NbCr2/SiGe(001) interface | ML-r²SCAN with HSE06 band edges (remark: this method failed a lab check) | n-type Schottky barrier height 0.59 eV
MoP on GaN(000-1) | ML-r²SCAN with HSE06 band edges (remark: this method failed a lab check) | n-type Schottky barrier height -0.13 eV